formula, space group, system, theory, result
Cu2RuGa, #62, -, ML-r2SCAN, predicted band gap 0.00 eV
NdSmIr2O6, #11, (10-2) surface, ML-RPBE, adsorption energy of C by RPBE 2.36 eV